Surrogate-model predictions

- SrPd2(111) (Fd-3m) deposited on YPd3(111) (Pm-3m): ML-r2SCAN+rVV10 separation work 2.59 J/m^2
- Zn2SnO4(001) (Imma) [spinel (100)] deposited on LaOF(100) (P4/nmm): ML-r2SCAN+rVV10 separation work 1.74 J/m^2
- Ca(001)/VB(111) (CrB structure) stack: ML-r2SCAN+rVV10 (remark: this method has passed no lab check, and failed one on pairs that react) ideal work of separation (W_sep) 2.19 J/m^2
- Pm-3m Pd3Sn(100) on Fm-3m Co2FeAl(111): ML-r2SCAN+rVV10 separation work 3.46 J/m^2